Ba<sub>2</sub>BiLaSe<sub>5</sub> (Cmc2<sub>1</sub>); ML-r2SCAN+rVV10 shifted to the HSE06 gap; birefringence at long wavelengths: 0.12